Machine-learning estimates, not calculations

Compound; Method; Remark; Work of separation [J/m²]
HfMo2 (111)/HfIr3 (111) stack; ML-predicted r2SCAN+rVV10; -; 5.87
Bi(0001) on SnO2(100) (rutile structure); ML-predicted r2SCAN+rVV10; this method failed a lab check: a work of adhesion's change between two substrates; 0.51
CrB4 (001)/Li (110) stack; ML-predicted r2SCAN+rVV10; -; 2.54
Fm-3m Mg2Sn(110) on Pnma LaScO3(001); ML-predicted r2SCAN+rVV10; -; 1.44
P42/mnm IrO2(110) on Fm-3m Cu(110); ML-predicted r2SCAN+rVV10; -; 2.36
Pm-3m Ni3Si(110) on P63/mmc MoSe2(0001); ML-predicted r2SCAN+rVV10; this method failed a lab check: work of separation; 1.65
PtGe2 (010)/Ta2AlC (0001) stack; ML-predicted r2SCAN+rVV10; -; 3.62
HfH2 (101)/CaMg2Bi2 (0001) stack; ML-predicted r2SCAN+rVV10; this method failed a lab check: work of separation; 0.96
P63/mmc Zn(0001) on R-3m Ba2PCl(10-14); ML-predicted r2SCAN+rVV10; this method failed a lab check: work of separation; 0.94
Pnna BiNbO4(010) on P63/mmc Al5C3N(0001); ML-predicted r2SCAN+rVV10; -; 0.63
MgMoN2 (10-12)/VFeSb (100) stack; ML-predicted r2SCAN+rVV10; -; 2.65
I4/mmm CsAuCl3(112) on P63/mmc BaAgSb(10-10); ML-predicted r2SCAN+rVV10; -; 1.08
Pm-3m TbZn(100) on Pbcn CaNb2O6(010); ML-predicted r2SCAN+rVV10; this method failed a lab check: work of separation; 2.37
I41md NbAs(101) on F-43m GaN(110); ML-predicted r2SCAN+rVV10; this method failed a lab check: work of separation; 1.76
P63/mmc WB2(0001) on P4/nmm LaOF(101); ML-predicted r2SCAN+rVV10; this method failed a lab check: work of separation; 1.46
Ru5Si3 (010)/Ti2GaC (0001) stack; ML-predicted r2SCAN+rVV10; -; 5.07
V5Si3 (110)/CoPt (101) stack; ML-predicted r2SCAN+rVV10; -; 4.78
Pnnm NiSb2(101) on P63/mmc CuS(0001); ML-predicted r2SCAN+rVV10; -; 1.05
Fm-3m Co2MnGa(110) on P-42m AgIn5Se8(001); ML-predicted r2SCAN+rVV10; this method failed a lab check: work of separation; 1.32
HoMg (100)/Ir3Ge7 (110) stack; ML-predicted r2SCAN+rVV10; -; 3.3
I4/mmm Pa(110) on I41md NbP(001); ML-predicted r2SCAN+rVV10; -; 4.35
BaZnF4 (010)/CuAlSe2 (101) stack; ML-predicted r2SCAN+rVV10; -; 0.54
CdTe (110)/YNiSb (110) stack; ML-predicted r2SCAN+rVV10; -; 1.6
Cr2AlC (0001)/CdF2 (111) stack; ML-predicted r2SCAN+rVV10; this method failed a lab check: work of separation; 2.13